crystal; symmetry; method; result
La2PtGa; P21/m; ML-r2SCAN meta-GGA; plasma frequency 2.93 eV
SrNi15AsPt22; P-1; ML-r2SCAN meta-GGA; plasma frequency 3.19 eV
Cu13Zn2; P-1; ML-r2SCAN meta-GGA; plasma frequency 8.00 eV
La5As4S; I4/m; ML-r2SCAN meta-GGA; plasma frequency 3.02 eV
HfZrZn2CuPdAu2; P4mm; ML-r2SCAN meta-GGA; plasma frequency 4.51 eV
MoFeNiPt; I-4m2; ML-r2SCAN meta-GGA; plasma frequency 4.56 eV
CaLa2YS4; P2/m; ML-r2SCAN+rVV10; plasma frequency 4.38 eV
Mg3Ga9Cu18Ni2; P2/m; ML-r2SCAN meta-GGA; plasma frequency 5.36 eV
LaThGe2; Cmcm; ML-r2SCAN meta-GGA; plasma frequency 2.82 eV
In3V8O10F4; I-42m; ML-r2SCAN, from the Fermi surface; mean plasma frequency 1.10 eV
SrCa3ZnGa3Rh5; P4/mmm; ML-r2SCAN meta-GGA; plasma frequency 3.16 eV
Sn2IrPtAu2; P-62m; ML-r2SCAN meta-GGA; plasma frequency 4.89 eV
Ti8GeSb2; C2/m; ML-r2SCAN meta-GGA; plasma frequency 1.35 eV
Ca3Cu8Zn; R3m; ML-r2SCAN meta-GGA; plasma frequency 4.26 eV
Ba2Ta6Ge13Ir6Rh3; P63/mmc; ML-r2SCAN, from the Fermi surface; mean plasma frequency 2.11 eV
Ca4Ni5; I4/mmm; ML-r2SCAN meta-GGA; plasma frequency 2.64 eV
Co2AsTe2; P63/mmc; ML-r2SCAN+rVV10; plasma frequency 3.83 eV
Y6Co2Ir; Immm; ML-r2SCAN meta-GGA; plasma frequency 1.60 eV
YPt2Sn2; I4/mmm; ML-r2SCAN meta-GGA; plasma frequency 5.23 eV
La3Au; Pnma; ML-r2SCAN meta-GGA; plasma frequency 1.81 eV
CrCoRu; I4/mmm; ML-r2SCAN meta-GGA; plasma frequency 4.50 eV
Cs3Ag2ZnCl9; P-3m1; ML-r2SCAN+rVV10; plasma frequency 1.86 eV
Ba4Pt; I4/m; ML-r2SCAN meta-GGA; plasma frequency 2.05 eV
TaVGaC; P63mc; ML-r2SCAN meta-GGA; plasma frequency 4.15 eV